| formula | space group | method | hole mass [m_e] |
|---|---|---|---|
| LaScAl2N4 | Imma | ML-DFT-r2SCAN | 1.01 |
| cubic BaSrHfPtO₆ | F4̄3m | ML-DFT-r2SCAN | 2.37 |
| monoclinic Ba₂SrC₄N₂ | P2₁/c | ML-DFT-r2SCAN | 2.55 |
| tetragonal K₃IO₅ | P4/nmm | ML-DFT-r2SCAN | 7.9 |
| tetragonal Cs₄Rb₂MgV₂PoO₈ | I4̄ | ML-DFT-r2SCAN | 7.0 |
| SrPdV2O8 | P-3m1 | ML-DFT-r2SCAN | 2.43 |
| BaNa2O2Te | P21/m | ML-r2SCAN+rVV10 | 1.37 |
| C9H10Br3NO | P-1 | ML-r2SCAN+rVV10 | 6.3 |